Estimated by a model fitted to DFT

quartz (silicon(IV) oxide) (space group P3_221), pair made of silicon-site rhenium and copper in an interstitial position | ML-predicted HSE06 hybrid DFT (remark: shallow levels aren't counted) | (2+/3+) level relative to the valence band maximum: 1.12 eV
polar orthorhombic hafnium(IV) oxide (space group Pca2_1), pair made of oxygen-site selenium and hafnium-site titanium | ML-predicted HSE06 hybrid DFT (remark: shallow levels aren't counted) | (4+/6+) level relative to the valence band maximum: 0.64 eV
ordered Hf0.5Zr0.5O2 (space group Pc), pair made of hafnium-site magnesium and zirconium-site phosphorus, an ordered alloy | ML-HSE06 hybrid DFT (remark: shallow levels aren't counted) | (−/+) level relative to the valence band maximum: 1.22 eV
α-aluminum(III) oxide, pair made of aluminum-site carbon and copper in an interstitial position | ML-predicted HSE06 hybrid DFT (remark: shallow levels aren't counted) | (3+/4+) level relative to the valence band maximum: 0.51 eV
bixbyite In2O3 (space group Ia-3), Fe on In's site next to Zn on In's site | estimated HSE06 hybrid DFT (remark: shallow levels aren't counted) | (+/2+) level relative to the valence band maximum: 0.18 eV
zinc blende gallium(III) antimonide, pair made of gallium-site tungsten and a vacant antimony site | ML-estimated HSE06 hybrid DFT (remark: shallow levels aren't counted) | (2−/−) level relative to the valence band maximum: 0.74 eV
diamond-cubic Ge (space group Fd-3m), Si on Ge's site next to interstitial C | estimated HSE06 hybrid DFT (remark: shallow levels aren't counted) | (0/+) level relative to the valence band maximum: 0.04 eV
beta-trisilicon tetranitride (space group P6_3/m), pair made of nitrogen-site sulfur and silicon-site zinc | ML-HSE06 hybrid DFT (remark: shallow levels aren't counted) | (−/0) level relative to the valence band maximum: 0.91 eV
zinc blende gallium monophosphide, pair made of phosphorus-site fluorine and phosphorus-site selenium | ML-predicted HSE06 hybrid DFT (remark: shallow levels aren't counted) | (+/3+) level relative to the valence band maximum: 0.55 eV
4H-carborundum, pair made of carbon-site yttrium and oxygen in an interstitial position | ML-predicted HSE06 hybrid DFT (remark: shallow levels aren't counted) | (+/2+) level relative to the valence band maximum: 0.7 eV
w-aluminium nitride, pair made of aluminum-site niobium and sodium in an interstitial position | surrogate HSE06 hybrid DFT (remark: shallow levels aren't counted) | (−/0) level relative to the valence band maximum: 4.83 eV
wurtzite gallium mononitride, pair made of gallium-site yttrium and cobalt in an interstitial position | estimated HSE06 hybrid DFT (remark: shallow levels aren't counted) | (2+/3+) level relative to the valence band maximum: 0.12 eV
2H-tungsten(IV) selenide, pair made of manganese in an interstitial position and nitrogen in an interstitial position | estimated HSE06 hybrid DFT (remark: shallow levels aren't counted) | (0/+) level relative to the valence band maximum: 1.05 eV
cubic boron nitride, pair made of boron-site lithium and boron-site silicon | ML-HSE06 hybrid DFT (remark: shallow levels aren't counted) | (0/+) level relative to the valence band maximum: 0.49 eV
wurtzite beryllium monoxide (space group P6_3mc), pair made of beryllium-site strontium and hydrogen in an interstitial position | ML-estimated HSE06 hybrid DFT (remark: shallow levels aren't counted) | (3−/−) level relative to the valence band maximum: 9.34 eV
monoclinic gallium sesquioxide, pair made of chlorine in an interstitial position and lithium in an interstitial position | estimated HSE06 hybrid DFT (remark: shallow levels aren't counted) | (0/+) level relative to the valence band maximum: 3.04 eV